Surrogate-model predictions

compound  space group  case  method  remark  result
monoclinic ZrO2  P21/c  Ga on Zr's site next to Te on O's site  estimated HSE06  shallow levels aren't counted  (+3/+5) transition level above the valence band 0.81 eV
HfZrO4  #7  W–Mg defect pair (WZr–MgHf), ordered alloy  estimated HSE06  shallow levels aren't counted  (+2/+3) triple donor level above the valence band 0.48 eV
alpha-quartz SiO2  P3221  Fe on Si's site next to interstitial Fe  ML-predicted HSE06  shallow levels aren't counted  (0/+1) donor level above the valence band 2.69 eV
anatase TiO2  I41/amd  N on O's site next to Sr on Ti's site  ML-estimated HSE06  shallow levels aren't counted  (-3/0) transition level above the valence band 2.49 eV
zinc-blende SiGe  #216  Cu–S defect pair (Cu_i–S_Ge), ordered alloy  ML-estimated HSE06  shallow levels aren't counted  (0/+1) donor level above the valence band 0.96 eV
c-In2O3  -  vacancy–Se defect pair (VIn–SeO)  estimated HSE06  shallow levels aren't counted  (-1/+1) transition level above the valence band 2.3 eV
beta-Si3N4  P63/m  Mn on Si's site next to Nb on Si's site  ML-HSE06  shallow levels aren't counted  (-3/-2) triple acceptor level above the valence band 5.33 eV
monoclinic HfO2  P21/c  N on O's site next to P on O's site  ML-predicted HSE06  shallow levels aren't counted  (0/+2) transition level above the valence band 2.97 eV
alpha-Al2O3  -  Sn–Cd defect pair (SnAl–CdAl)  surrogate HSE06  shallow levels aren't counted  (-2/0) transition level above the valence band 6.23 eV
fluorite CaF2  -  Co–Br defect pair (Co_i–Br_F)  ML-estimated HSE06  shallow levels aren't counted  (+2/+3) triple donor level above the valence band 1.64 eV
wurtzite AlN  P63mc  Mo on Al's site next to Nb on Al's site  ML-estimated HSE06  shallow levels aren't counted  acceptor ionization energy (-1/0) 4.47 eV
quartz-type GeO2  -  Si–Al defect pair (SiGe–AlGe)  ML-HSE06  shallow levels aren't counted  (0/+1) donor level above the valence band 0.58 eV
zinc-blende GaAs  F-43m  Ti on Ga's site next to interstitial F  ML-estimated HSE06  shallow levels aren't counted  acceptor ionization energy (-1/0) 1.05 eV
rutile SnO2  -  La–B defect pair (LaSn–BSn)  ML-predicted HSE06  shallow levels aren't counted  (+1/+2) double donor level above the valence band 0.05 eV
zinc-blende ZnTe  -  W–Mo defect pair (WZn–MoZn)  ML-estimated HSE06  shallow levels aren't counted  (0/+1) donor level above the valence band 0.86 eV
C  Fd-3m  Be on C's site next to Te on C's site  surrogate HSE06  shallow levels aren't counted  acceptor ionization energy (-1/0) 4.44 eV